Estimated by a model fitted to DFT

Calculations on a complex of substitutional Ba on the Y sublattice and F replacing an O atom in cubic Y2O3 [Ia-3] with ML-estimated HSE06 (remark: shallow levels aren't counted) yield a +2/+1 thermodynamic level (from VBM) of 0.31 eV.
Calculations on interstitial C next to interstitial O in diamond-cubic Ge [Fd-3m] with ML-predicted HSE06 (remark: shallow levels aren't counted) yield a (+1/0) level measured from the valence band maximum of 0.1 eV.
With ML-estimated HSE06, we obtain for interstitial Li with an interstitial H atom as its nearest neighbour in monoclinic ZrO2 (remark: shallow levels aren't counted) a location of ε(+2/0) above the valence band edge of 3.71 eV.
Calculations on an extra H atom between lattice sites directly beside the Ca-on-Si substitution in α-quartz SiO2 [P3221] with ML-HSE06 (remark: shallow levels aren't counted) yield a (+1/0) level measured from the valence band maximum of 1.54 eV.
Calculations on Ag on Hf's site next to Si on Hf's site in monoclinic HfO2 with surrogate HSE06 (remark: shallow levels aren't counted) yield a -1/-2 charge-state transition energy above the VBM of 1.79 eV.
Calculations on Cl at a N site paired with a Zn atom occupying an Al site in wurtzite AlN [P63mc] with ML-predicted HSE06 (remark: shallow levels aren't counted) yield a (+1/-1) level measured from the valence band maximum of 5.24 eV.
Calculations on Hf at a site normally held by C in the first coordination shell of Se at a site normally held by C in 3C-SiC with ML-estimated HSE06 (remark: shallow levels aren't counted) yield a thermodynamic charge transition level (+2/+1) from the valence band of 2.19 eV.
With ML-estimated HSE06, we obtain for the first-neighbour pair formed by substitutional S on the O site and Si at a site normally held by Ge in hexagonal GeO2 (remark: shallow levels aren't counted) a +3/+2 level relative to the VBM of 0.1 eV.